Calculated results with some random noise added

According to approximate HSE06, S(i) carrying total charge +2 in GeO2 (P42/mnm) (rutile) has a migration barrier (along [1 1 0]) of 2 eV.
At the approximate r2SCAN level, substitutional Mn on the Ta sublattice diffusing with a Ta vacancy in TaC (Fm-3m) (rock-salt) (remark: The lowest form has the vacancy as far from the guest as the definition allows, so they may repel, and be kept together only by the definition) shows an energy barrier for diffusion (excluding formation) (in all three dimensions) of 4.72 eV.
At the approximate HSE06 level, the first-neighbour pair formed by the Y_Zr substitutional defect and one Sc atom in place of a host Hf atom in HfZrO4 (Pc) (an ordered alloy) (remark: the host may rearrange around Sc_Hf–Y_Zr(+1)) shows a (+1/0) level measured from the valence band maximum of 0.7 eV.
At the approximate HSE06 level, a complex of an extra, interstitial carbon atom and a nitrogen interstitial in 4H-SiC (remark: N_i can rearrange into a lower defect) shows a binding energy for E_F pinned at the conduction band's bottom of 1.62 eV.
At the approximate r2SCAN level, C atom at an interstitial site, q = -2 in HfO2 (P21/c) (monoclinic) shows a migration enthalpy (within the (1 0 0) plane) of 2.01 eV.
According to approximate HSE06, S substituting for N as a nearest neighbour of the Ca-on-Al substitution in wurtzite AlN has a binding energy for E_F pinned at the valence band's top of -0.31 eV.
At the approximate r2SCAN level, S in interstitial configuration in charge state 0 in Al2O3 (C2/m) (θ-phase) shows a migration barrier (along [0 1 0]) of 0.03 eV.
According to approximate r2SCAN, W in interstitial configuration, q = +2 in BeO (P63mc) (wurtzite, unpaired electrons: 2) has a rate-limiting migration barrier (within the (0 0 1) plane) of 1.49 eV.
According to approximate HSE06, substitutional C on the Si sublattice paired with N at a Si site in silicon has a binding energy (positive if they attract) (C_Si(0) + N_Si(0) → C_Si–N_Si(0)) of 0.66 eV.
At the approximate HSE06 level, a vacancy of B next to a vacancy of N in bulk hexagonal BN (remark: the host may rearrange around v_B–v_N(+2); the host may rearrange around v_B–v_N(+1)) shows a E_C − ε(+2/+1) of 4.93 eV.
According to approximate r2SCAN, mobile interstitial N in the +3 charge state in In2O3 (Ia-3) (bixbyite) has an activation energy for migration (in all three dimensions) of 0.34 eV.
According to approximate HSE06, Ti on Zr's site next to Y on Zr's site in baddeleyite (ZrO2) has a -1/-2 thermodynamic level below the CBM of 0.97 eV.